glassy Sb8Se66S26; ML-r2SCAN with HSE06's shift (remark: a learned potential made the glass; this method failed a lab check); predicted Tauc gap: 1.50 eV
Rb3TiOF5 in No. 119; ML-HSE06; predicted Eg: 6.08 eV
AlAs0.875Sb0.125/Al0.125Ga0.875As0.5625P0.4375 on GaAs(001); ML-HSE06 with spin–orbit coupling (remark: this method failed a lab check); valence-band offset (AlAs0.875Sb0.125 minus Al0.125Ga0.875As0.5625P0.4375): -0.08 eV
amorphous Sb80Sr20 oxide; an ML model of a learned potential; density: 4.47 g cm⁻³